Estimated by a model fitted to DFT

ML-r²SCAN predicts that Se migration by the interstitial mechanism in ZrO2 (P21/c) (monoclinic, charge +2) has a migration barrier of 2.53 eV.

ML-estimated HSE06 predicts that As migration by the vacancy mechanism in TiO2 (P42/mnm) (rutile, on Ti's site, paired with a vacancy of Ti, charge -3) has a migration barrier of 1.95 eV.

ML-estimated r²SCAN gives interstitial B (B_{i}) diffusion in C (Fd-3m) (diamond-cubic, q = +3) a migration barrier of 1.21 eV.

ML-predicted r²SCAN gives interstitial In (In_{i}) diffusion in tungsten sulfide (WS2) (P63/mmc) (bulk 2H, q = +1) a migration barrier of 1.32 eV.

ML-r²SCAN gives interstitial Be (Be_{i}) diffusion in gallium phosphide (GaP) (q = +2) a migration barrier of 0.82 eV.

surrogate HSE06 gives interstitial Mo (Mo_{i}) diffusion in zinc telluride (ZnTe) (q = +1) a migration barrier of 1.08 eV.

ML-HSE06 gives diffusion of the Fe_{C}-V_{C} complex in CSi (F-43m) (3C, q = +2) a migration barrier of 6.4 eV.